Machine-learning estimates, not calculations

At the estimated HSE06 level, the C interstitial in the first coordination shell of substitutional Hf on the In site in cubic In2O3 shows a binding energy in the neutral charge state of 0.31 eV.
According to surrogate HSE06, an interstitial Cu atom paired with Zr on the Al sublattice at nearest-neighbour distance in alpha-Al2O3 (remark: shallow levels aren't counted) has a +4/+3 thermodynamic level (from VBM) of 0.38 eV.
At the surrogate HSE06 level, a single Co interstitial directly beside the Sb_Si substitutional defect in Si-I shows a reaction energy gain for Sb_Si(+1) + Co_i(0) → Sb_Si–Co_i(+1) of -0.11 eV.
At the ML-estimated HSE06 level, a nearest-neighbor pair of La on the Hf site and Br in place of one O atom in monoclinic HfO2 shows a binding energy (positive if they attract) (between neutral defects) of 5.2 eV.
At the surrogate HSE06 level, vanadium interstitial migration in rutile SnO2 (q=+2) shows a migration barrier of 0.97 eV.
At the ML-predicted HSE06 level, Zr in place of one O atom beside Ti substituting for Zr in monoclinic ZrO2 in P21/c shows a binding energy (positive if they attract) (Ti_Zr(0) + Zr_O(+4) → Ti_Zr–Zr_O(+4)) of 1.37 eV.
According to ML-HSE06, the B_C-F_i pair in C in Fd-3m has an equilibrium binding energy at mid-gap of -1.4 eV.
According to ML-estimated HSE06, boron hopping via vacancies in GaSb in F-43m (zinc-blende, on Ga's site, paired with a vacancy of Ga, charge +1) has a migration barrier of 2.13 eV.
According to ML-r2SCAN, interstitial Sb atoms in charge state +5 in garnet Y3Al5O12 has a kinetic barrier to long-range diffusion of 2.01 eV.
According to surrogate HSE06, a complex of Si at a site normally held by Ca and Hf on the Ca sublattice at nearest-neighbour separation in fluorite CaF2 (remark: shallow levels aren't counted) has a thermodynamic +1/0 level above the valence band of 7.5 eV.
At the ML-predicted HSE06 level, Be substituting for W directly beside an interstitial K atom in bulk 2H-WSe2 shows an equilibrium binding energy at mid-gap of 1.13 eV.
At the estimated HSE06 level, the O_As-Li_i complex in zinc-blende GaAs shows a fixed-charge binding energy for O_As(+1) + Li_i(+1) → O_As–Li_i(+2) of -0.14 eV.
At the ML-estimated HSE06 level, a complex of Hf on the Ga sublattice and Fe occupying one Ga site at nearest-neighbour separation in α-GaN (remark: shallow levels aren't counted) shows an energy of the +1/0 transition above the valence band top of 2.14 eV.
At the ML-predicted HSE06 level, the Sc_Ge-W_Ge complex in rutile GeO2 shows a binding energy for E_F pinned at the valence band's top of 0.59 eV.
According to estimated HSE06, the nearest-neighbour configuration of a single Sb atom replacing C and Ag substituting for Si in 3C-SiC (remark: shallow levels aren't counted) has a ε(0/-1) above the valence band maximum of 1.22 eV.
At the surrogate HSE06 level, the nearest-neighbour configuration of Co at an interstitial site and Li substituting for Al in 2H-AlN shows a defect-pair binding energy for Li_Al(-1) + Co_i(+1) → Li_Al–Co_i(0) of 2.94 eV.